Estimates, from a fitted model

ML-estimated refractive index
CuAgP3O9 = 1.71
MgPAg4NO4 = 2.13
SmSiNbO6 (space group Pnma) = 2.01
ZrTeW2O9 = 2.12
Na3InB2O6 = 1.63
Cu2CdCl4 = 1.87
HfW1.8Mo0.2O8 = 1.85
LiZnCl3(H2O)2 = 1.59